Estimates for ideal, clean interfaces

Calculations on the KH(100) [Fm-3m]/RbHoS2(11-20) [R-3m] interface with ML-r2SCAN+rVV10 yield a separation work of 0.38 J m⁻².

Calculations on the Na(111) [Im-3m]/Ta3AlC2(0001) [P6_3/mmc] interface with ML-r2SCAN+rVV10 yield a separation work of 1.4 J m⁻².

Calculations on P42/mnm Ti2N(110) on I41md NbAs(101) with ML-r2SCAN+rVV10 yield a separation work of 3.84 J m⁻².

With ML-r2SCAN+rVV10, we obtain for Pd(111) on Si-ended V3Si(111) (A15 structure) (remark: this method has passed no lab check, and failed one on pairs that react) an ideal work of separation (W_sep) of 4.49 J m⁻².

Calculations on the Ni3Se2(01-12) [R32]/LaPd3(111) [Pm-3m] interface with ML-r2SCAN+rVV10 yield a separation work of 1.54 J m⁻².

With ML-r2SCAN+rVV10, we obtain for a film of Ag(111) on YAlO3(010) (remark: this method failed a lab check: a work of adhesion's change between two substrates) an ideal work of separation (W_sep) of 1.4 J m⁻².

With ML-r2SCAN+rVV10, we obtain for the Ru5Si3(010) [Pbam]/AgCuS(110) [Cmcm] interface (remark: this method failed a lab check: work of separation) a separation work of 2.46 J m⁻².

With ML-r2SCAN+rVV10, we obtain for the Pd(100) [Fm-3m]/AgInS2(110) [I-42d] interface (remark: this method failed a lab check: work of separation) a separation work of 2.21 J m⁻².

Calculations on the TiB(210) [Pnma]/PdGe(101) [Pnma] interface with ML-r2SCAN+rVV10 yield a separation work of 3.05 J m⁻².

With ML-r2SCAN+rVV10, we obtain for I4/mmm NbPd3(001) on Pm-3m CsPbF3(100) (remark: this method failed a lab check: work of separation) a separation work of 1.28 J m⁻².

With ML-r2SCAN+rVV10, we obtain for the YSi2(11-20) [P6/mmm]/NbAs(001) [I4_1md] interface a separation work of 3.38 J m⁻².

Calculations on the TaP(001) [I4_1md]/BaTiO3(110) [P4mm] interface with ML-r2SCAN+rVV10 (remark: this method failed a lab check: work of separation) yield a separation work of 2.47 J m⁻².

With ML-r2SCAN+rVV10, we obtain for P42/mnm RuO2(101) on P-6m2 WC(10-10) a separation work of 2.8 J m⁻².

With ML-r2SCAN+rVV10, we obtain for a film of Be(0001) on SrVO3(110) (remark: this method has passed no lab check, and failed one on pairs that react) an ideal work of separation (W_sep) of 1.78 J m⁻².

Calculations on the Ni3Sn4(100) [C2/m]/Ta(110) [Im-3m] interface with ML-r2SCAN+rVV10 yield a separation work of 3.49 J m⁻².

With ML-r2SCAN+rVV10, we obtain for the NbN(10-12) [P-6m2]/PbS(100) [Fm-3m] interface (remark: this method failed a lab check: work of separation) a separation work of 2.77 J m⁻².

With ML-r2SCAN+rVV10, we obtain for I4/mcm Hf2Ge(112) on Pm-3m TbHg(110) a separation work of 2.75 J m⁻².

Calculations on the Ru(10-10) [P6_3/mmc]/MgI2(0001) [P-3m1] interface with ML-r2SCAN+rVV10 (remark: this method failed a lab check: work of separation) yield a separation work of 0.54 J m⁻².

Calculations on the TiGe2(111) [Fddd]/RbTmS2(10-11) [R-3m] interface with ML-r2SCAN+rVV10 (remark: this method failed a lab check: work of separation) yield a separation work of 0.56 J m⁻².

With ML-r2SCAN+rVV10, we obtain for P6/mmm HfB2(0001) on Pn-3m SiC2N4(111) (remark: this method failed a lab check: work of separation) a separation work of 2.44 J m⁻².

With ML-r2SCAN+rVV10, we obtain for the BaTiO3(110) [P4mm]/CdSiAs2(110) [I-42d] interface a separation work of 1.31 J m⁻².

Calculations on the PdSe2(001) [Pbca]/BaZrN2(001) [P4/nmm] interface with ML-r2SCAN+rVV10 yield a separation work of 0.89 J m⁻².

Calculations on I41/amd Sn(100) on Fm-3m TbTe(100) with ML-r2SCAN+rVV10 yield a separation work of 0.94 J m⁻².

Calculations on the ThIr5(0001) [P6/mmm]/NbRh3(111) [Pm-3m] interface with ML-r2SCAN+rVV10 yield a separation work of 5.39 J m⁻².